Surrogate-model predictions

At the ML-estimated r2SCAN+rVV10 level, a film of cubic FeRh (100) on cubic Mo3Ge (100) shows a work of separation of 4.6 J/m².
At the ML-estimated r2SCAN+rVV10 level, a film of hexagonal WB2 (0001) on D03 LaMg3 (111) shows a work of separation of 3.5 J/m².
At the ML-estimated r2SCAN+rVV10 level, a film of CsCl-type LiTl (100) on tetragonal Ag2BaGeS4 (100) (remark: this method failed a lab check: work of separation) shows a work of separation of 1 J/m².
At the ML-estimated r2SCAN+rVV10 level, P63/mmc Pr(0001) on R-3c Ga2O3(0001) (remark: this method failed a lab check: work of separation) shows a work of separation of 2.6 J/m².